Surrogate-model predictions

{"compound": "lithium tantalate", "space_group": "R3c, #161", "system": "H hopping between interstitial positions, rhombohedral, 1- charge state", "method": "ML-predicted DFT (r2SCAN)", "migration barrier [eV]": 0.92}
{"compound": "zirconium silicate", "space_group": "I41/amd, #141", "system": "S hopping between interstitial positions, zircon-type, neutral charge state", "method": "ML-estimated DFT (r2SCAN)", "migration barrier [eV]": 0.48}
{"compound": "monoclinic zirconia", "system": "Zr-on-O antisite next to a F atom occupying an O lattice site (Zr_{O}–F_{O})", "method": "ML-estimated hybrid DFT (HSE06)", "remark": "shallow levels aren't counted", "(2-/-) charge transition level above the VBM [eV]": 5.15}
{"compound": "zinc-blende ZnSe", "space_group": "F-43m", "system": "Ga on Zn's site next to interstitial Cu", "method": "surrogate hybrid DFT (HSE06)", "pairing energy for neutral defects (> 0 is attractive) [eV]": 0.96}
{"compound": "alpha-tin monoxide", "system": "Sn-on-O antisite next to a La atom occupying a Sn lattice site (Sn_{O}–La_{Sn})", "method": "ML-hybrid DFT (HSE06)", "pairing energy for (La_{Sn}–Sn_{O})⁺ formed from La_{Sn}⁺ + Sn_{O}⁰ (> 0 is attractive) [eV]": 1.06}
{"compound": "bixbyite scandium oxide", "system": "interstitial K atom next to a F atom occupying an O lattice site (K_{i}–F_{O})", "method": "ML-predicted hybrid DFT (HSE06)", "remark": "shallow levels aren't counted", "(0/2+) charge transition level above the VBM [eV]": 4.87}
{"compound": "wurtzite aluminum nitride", "system": "Mn atom occupying an Al lattice site next to a Mg atom occupying an Al lattice site (Mn_{Al}–Mg_{Al})", "method": "surrogate hybrid DFT (HSE06)", "pairing energy for (Mg_{Al}–Mn_{Al})²⁻ formed from Mg_{Al}⁻ + Mn_{Al}⁻ (> 0 is attractive) [eV]": -0.56}
{"compound": "α-alumina", "space_group": "R-3c, #167", "system": "Al vacancy next to a Sr atom occupying an Al lattice site (V_{Al}–Sr_{Al})", "method": "ML-estimated hybrid DFT (HSE06)", "remark": "shallow levels aren't counted", "(4-/3-) charge transition level below the CBM [eV]": 5.22}
{"compound": "wurtzite BeO", "space_group": "P63mc", "system": "P on O's site next to Y on Be's site", "method": "estimated hybrid DFT (HSE06)", "pairing energy for (P_{O}–Y_{Be})⁺ formed from P_{O}⁰ + Y_{Be}⁺ (> 0 is attractive) [eV]": 0.84}
{"compound": "4H-SiC", "space_group": "P63mc", "system": "interstitial Li next to interstitial N", "method": "ML-estimated hybrid DFT (HSE06)", "pairing energy for (Li_{i}–N_{i})²⁺ formed from Li_{i}⁺ + N_{i}⁺ (> 0 is attractive) [eV]": 0.34}
{"compound": "2H-MoS2", "space_group": "P63/mmc", "system": "vacancy of Mo next to interstitial Cr", "method": "surrogate hybrid DFT (HSE06)", "remark": "shallow levels aren't counted", "(2-/-) charge transition level below the CBM [eV]": 0.06}
{"compound": "disilicon dinitride oxide", "space_group": "Cmc21, #36", "system": "P atom occupying a Si lattice site next to a C atom occupying an O lattice site (P_{Si}–C_{O})", "method": "surrogate hybrid DFT (HSE06)", "remark": "shallow levels aren't counted", "(3-/-) charge transition level above the VBM [eV]": 6.21}
{"compound": "bixbyite indium oxide", "space_group": "Ia-3, #206", "system": "O vacancy next to a Zn atom occupying an In lattice site (V_{O}–Zn_{In})", "method": "surrogate hybrid DFT (HSE06)", "pairing energy for (Zn_{In}–V_{O})²⁺ formed from Zn_{In}⁰ + V_{O}²⁺ (> 0 is attractive) [eV]": 0.85}
{"compound": "diamond cubic Si", "space_group": "Fd-3m", "system": "Pd on Si's site next to interstitial Be", "method": "ML-hybrid DFT (HSE06)", "pairing energy for Fermi energy at the conduction band edge (> 0 is attractive) [eV]": 1.1}
{"compound": "cubic zinc telluride", "system": "N atom occupying a Te lattice site next to a Li atom occupying a Zn lattice site (N_{Te}–Li_{Zn})", "method": "ML-hybrid DFT (HSE06)", "remark": "shallow levels aren't counted", "(2-/-) charge transition level above the VBM [eV]": 0.04}
{"compound": "boron arsenide", "space_group": "F-43m, #216", "system": "Se hopping between interstitial positions, zinc-blende, 1+ charge state", "method": "estimated DFT (r2SCAN)", "migration barrier [eV]": 1.81}
{"compound": "β-silicon nitride", "system": "Sr atom occupying a Si lattice site next to a Hf atom occupying a Si lattice site (Sr_{Si}–Hf_{Si})", "method": "ML-hybrid DFT (HSE06)", "pairing energy for neutral defects (> 0 is attractive) [eV]": 0.68}
{"compound": "2H-WS2", "space_group": "P63/mmc", "system": "Sn on W's site next to Ti on W's site", "method": "estimated hybrid DFT (HSE06)", "remark": "shallow levels aren't counted", "(2-/-) charge transition level above the VBM [eV]": 0.54}
{"compound": "A-type lanthanum oxide", "system": "interstitial Be atom next to an Y atom occupying a La lattice site (Be_{i}–Y_{La})", "method": "ML-hybrid DFT (HSE06)", "remark": "shallow levels aren't counted", "(0/2+) charge transition level above the VBM [eV]": 4.02}
{"compound": "ceria (CeO2)", "system": "Cu atom occupying a Ce lattice site adjacent to a Ge atom occupying a Ce lattice site", "method": "ML-predicted hybrid DFT (HSE06)", "remark": "shallow levels aren't counted", "(5-/3-) charge transition level above the VBM [eV]": 3.38}
{"compound": "wurtzite ZnO", "space_group": "P63mc", "system": "Ag on Zn's site next to Sb on Zn's site", "method": "ML-predicted hybrid DFT (HSE06)", "remark": "shallow levels aren't counted", "(0/+) charge transition level below the CBM [eV]": 0.41}
{"compound": "GeSi", "space_group": "F-43m, #216", "system": "Zn hopping between interstitial positions, ordered zinc-blende, 1+ charge state", "method": "ML-predicted DFT (r2SCAN)", "migration barrier [eV]": 0.48}
{"compound": "gallium nitride", "space_group": "P63mc, #186", "system": "Cu hopping between interstitial positions, wurtzite, 2+ charge state", "method": "surrogate hybrid DFT (HSE06)", "migration barrier [eV]": 0.95}
{"compound": "h-boron nitride", "system": "interstitial C atom next to a Sn atom occupying a B lattice site (C_{i}–Sn_{B})", "method": "ML-estimated hybrid DFT (HSE06)", "remark": "shallow levels aren't counted", "(+/2+) charge transition level above the VBM [eV]": 0.46}
{"compound": "monoclinic hafnium oxide", "space_group": "P21/c, #14", "system": "interstitial vanadium atom next to interstitial Hf", "method": "ML-estimated hybrid DFT (HSE06)", "remark": "shallow levels aren't counted", "(4+/5+) charge transition level above the VBM [eV]": 2.88}
{"compound": "indium phosphide", "space_group": "F-43m, #216", "system": "Sr hopping between interstitial positions, zinc-blende, 2+ charge state", "method": "ML-estimated DFT (r2SCAN)", "migration barrier [eV]": 1.34}
{"compound": "fluorite calcium fluoride", "system": "Zr atom occupying a Ca lattice site next to a Na atom occupying a Ca lattice site (Zr_{Ca}–Na_{Ca})", "method": "ML-hybrid DFT (HSE06)", "pairing energy for (Na_{Ca}–Zr_{Ca})⁻ formed from Na_{Ca}⁻ + Zr_{Ca}⁰ (> 0 is attractive) [eV]": 0.12}
{"compound": "α-quartz SiO2", "space_group": "P3221", "system": "N on O's site next to interstitial vanadium (V, which isn't a vacancy)", "method": "surrogate hybrid DFT (HSE06)", "pairing energy for Fermi energy at the conduction band edge (> 0 is attractive) [eV]": -0.3}
{"compound": "IGZO", "space_group": "P2/m, #10", "system": "interstitial N atom next to a Fe atom occupying a Zn lattice site (N_{i}–Fe_{Zn}), ordered mixed crystal", "method": "estimated hybrid DFT (HSE06)", "remark": "shallow levels aren't counted", "(-/0) charge transition level below the CBM [eV]": 0.32}
{"compound": "cuprite cuprous oxide", "system": "O vacancy next to a Sn atom occupying a Cu lattice site (V_{O}–Sn_{Cu})", "method": "ML-estimated hybrid DFT (HSE06)", "remark": "shallow levels aren't counted", "(-/0) charge transition level above the VBM [eV]": 1.66}
{"compound": "HZO", "space_group": "Pc, #7", "system": "interstitial O next to a Hf vacancy (O_{i}–V_{Hf}), ordered mixed crystal", "method": "estimated hybrid DFT (HSE06)", "pairing energy for neutral defects (> 0 is attractive) [eV]": 2.2}
{"compound": "cubic yttrium oxide", "system": "O vacancy next to a Te atom occupying an O lattice site (V_{O}–Te_{O})", "method": "ML-hybrid DFT (HSE06)", "remark": "shallow levels aren't counted", "(2-/-) charge transition level above the VBM [eV]": 5.47}